Rough figures, taken from calculations and perturbed at random

Task: estimate the approximate HSE06 hybrid DFT result for Sc<sub>Hf</sub>-Ti<sub>Hf</sub> in ferroelectric orthorhombic HfO<sub>2</sub> (remark: the host may rearrange around Sc_Hf–Ti_Hf(+1); the host may rearrange around Sc_Hf–Ti_Hf(+2)).
Answer: (+1/+2) charge transition level above the VBM 0.36 eV